# Neural-network predictions for materials that may not exist (not first-principles results)

[ML-r2SCAN] Pd (palladium), dilute Ni dopant: solution enthalpy referenced to the pure solute element = 0.03 eV
[ML-r²SCAN with HSE06's shift] amorphous In28Se35Si11Te26 (remark: a learned potential made the glass; this method failed a lab check): predicted band gap energy by the Tauc method = 1.14 eV